These calculated values have been blurred a little, so none is exact.

In the approximate DFT (r2SCAN) description of substitutional Se on the Si site at the GaP/Si(001) interface (1.69×10¹⁴ cm⁻²), the interfacial segregation energy (Si bulk reference) is -0.17 eV.
Here the interfacial segregation energy (Si bulk reference) for the Si<sub>0.5</sub>Ge<sub>0.5</sub>/Si(001) heterojunction with Se on an interfacial Ge or Si site (1.69×10¹⁴ cm⁻²) (remark: the alloy is an ordered stand-in) is given by approximate hybrid DFT (HSE06) as 0.0 eV.
Entry for interstitial H at the Si<sub>0.5</sub>Ge<sub>0.5</sub>/Si(111) interface (1.95×10¹⁴ cm⁻²) (remark: the alloy is an ordered stand-in): approximate DFT (r2SCAN) interfacial segregation energy (Si bulk reference) = 0.08 eV.
Density functional theory with approximate hybrid DFT (HSE06) puts the bulk-to-interface segregation energy ΔE<sub>seg</sub> (GaAs bulk reference) for the N-on-As substitutional defect at the interface of Al<sub>0.25</sub>Ga<sub>0.75</sub>As on (001)-oriented GaAs (1.56×10¹⁴ cm⁻²) at about -0.3 eV.
The value we adopt for the approximate hybrid DFT (HSE06) bulk-to-interface segregation energy ΔE<sub>seg</sub> (GaAs bulk reference) of Cd incorporated on Al or Ga sites at the AlAs/GaAs(001) heterojunction interface (1.56×10¹⁴ cm⁻²) is about -0.03 eV.
With exchange and correlation described by approximate DFT (r2SCAN), the bulk-to-interface segregation energy ΔE<sub>seg</sub> (AlAs bulk reference) for Zn incorporated on Al or Ga sites at the AlAs/GaAs(001) heterojunction interface (1.56×10¹⁴ cm⁻²) is -0.27 eV.
With exchange and correlation described by approximate DFT (r2SCAN), the interfacial segregation energy (Si bulk reference) for Na as an interstitial at the interface of Si on Si0.75Ge0.25(001) (1.66×10¹⁴ per cm²) (remark: the alloy is an ordered stand-in) is -0.1 eV.
Using approximate DFT (r2SCAN), we find that the bulk-to-interface segregation energy ΔE<sub>seg</sub> (Si<sub>0.5</sub>Ge<sub>0.5</sub> bulk reference) for the Si<sub>0.5</sub>Ge<sub>0.5</sub>/Si(001) heterojunction with Zn on an interfacial Ge or Si site (1.69×10¹⁴ cm⁻²) (remark: the alloy is an ordered stand-in) is about 0.1 eV.
Based on approximate hybrid DFT (HSE06), the bulk-to-interface segregation energy ΔE<sub>seg</sub> (GaN bulk reference) for the C-on-N substitutional defect at the interface of In<sub>0.25</sub>Ga<sub>0.75</sub>N on (0001)-oriented GaN (2.85×10¹⁴ cm⁻²) is estimated at about -0.14 eV.
Estimated bulk-to-interface segregation energy ΔE<sub>seg</sub> (In<sub>0.5</sub>Ga<sub>0.5</sub>P bulk reference) for Si substituting for Al, Ga or In at the In<sub>0.5</sub>Al<sub>0.5</sub>P/In<sub>0.5</sub>Ga<sub>0.5</sub>P(001) interface (1.55×10¹⁴ cm⁻²) (approximate DFT (r2SCAN)): about 0.01 eV.
Density functional theory with approximate DFT (r2SCAN) puts the bulk-to-interface segregation energy ΔE<sub>seg</sub> (InP bulk reference) for Be incorporated on Al or In sites at the In<sub>0.5</sub>Al<sub>0.5</sub>As/InP(001) heterojunction interface (1.43×10¹⁴ cm⁻²) at about -0.1 eV.
[approximate DFT (r2SCAN)] The bulk-to-interface segregation energy ΔE<sub>seg</sub> (Si<sub>0.5</sub>Ge<sub>0.5</sub> bulk reference) for interstitial Cl at the Si<sub>0.5</sub>Ge<sub>0.5</sub>/Ge(001) interface (0.78×10¹⁴ cm⁻²) (remark: the alloy is an ordered stand-in) is 0.16 eV.
In approximate hybrid DFT (HSE06), the bulk-to-interface segregation energy ΔE<sub>seg</sub> (InP bulk reference) associated with Sb incorporated on As or P sites at the In<sub>0.5</sub>Al<sub>0.5</sub>As/InP(001) heterojunction interface (1.43×10¹⁴ cm⁻²) is about -0.08 eV.
For substitutional B on Ge or Si sites at the Ge/Si(111) interface (1.95×10¹⁴ cm⁻²), the interfacial segregation energy (Si bulk reference) at the approximate DFT (r2SCAN) level of theory is -0.54 eV.
Approximate hybrid DFT (HSE06) predicts the interfacial segregation energy (Si bulk reference) for interstitial H at the Ge/Si(001) interface (1.69×10¹⁴ cm⁻²) to be -0.1 eV.
The approximate hybrid DFT (HSE06) data give the bulk-to-interface segregation energy ΔE<sub>seg</sub> (Al<sub>0.25</sub>Ga<sub>0.75</sub>As bulk reference) for the P-on-As substitutional defect at the interface of Al<sub>0.25</sub>Ga<sub>0.75</sub>As on (001)-oriented GaAs (1.56×10¹⁴ cm⁻²) as -0.01 eV.
With exchange and correlation described by approximate DFT (r2SCAN), the bulk-to-interface segregation energy ΔE<sub>seg</sub> (Si<sub>0.25</sub>Ge<sub>0.75</sub> bulk reference) for Sb in place of Ge or Si at the interface of Ge on Si0.25Ge0.75(001) (1.59×10¹⁴ per cm²) (remark: the alloy is an ordered stand-in) is 0.01 eV.
Result for the Si<sub>0.5</sub>Ge<sub>0.5</sub>/Ge(001) heterojunction with an interfacial Ge or Si atom replaced by Pb (1.55×10¹⁴ cm⁻²) (remark: the alloy is an ordered stand-in), approximate hybrid DFT (HSE06) level, bulk-to-interface segregation energy ΔE<sub>seg</sub> (Si<sub>0.5</sub>Ge<sub>0.5</sub> bulk reference): -0.1 eV.
